ML estimates (not first-principles results)

Ga$_{0.5625}$In$_{0.4375}$As/AlSb$_{0.5625}$P$_{0.4375}$ heterojunction grown on In$_{0.625}$Al$_{0.375}$As(001)
functional: ML-HSE06 + SOC
remark: this method failed a lab check
electron barrier from the first layer into the second: 0.69 eV